Estimated by a model fitted to DFT

At the ML-estimated r2SCAN+rVV10 level, TiAl(101) on SiC(110) (zinc blende structure) (remark: this method failed its lab check) shows a W_sep of 3.46 J/m². At the ML-estimated r2SCAN+rVV10 level, trigonal ZrS2(0001) on cubic RbHgF3(100) shows a W_sep of 0.41 J/m². At the ML-estimated r2SCAN+rVV10 level, Fm-3m Na2S(110) on Pmn21 Ag3PS4(100) shows a W_sep of 0.75 J/m². According to ML-estimated r2SCAN+rVV10, rhombohedral LiPb(11-20) on cubic Cu(100) has a W_sep of 1.93 J/m².